Estimates, from a fitted model

Each compound, then its ML-estimated elastic constant C13 [gigapascals]
trigonal SrH2O2 [P-3m1, trigonal]: 10
InTi3: 61
hexagonal AlSe [P-6m2, hexagonal]: 10
tetragonal Be11.96NbO0.04 [I4/mmm, tetragonal]: 39
Cl8Cs2Mg3: 10
Tl2Nd3: 35
Pd4SnFe5: 130
Al0.97Sc0.03N: 110
LiFeF4: 48
Sr2GeO4 [R-3]: 55
AgInBe4Se4S2: 40
InN0.97O0.03: 110
K2Ti(NaO)6: 31
Ge0.83Si0.17O2 [P3121]: 31
Ge0.1Al1.9: 52
Pb3Tb3La4: 31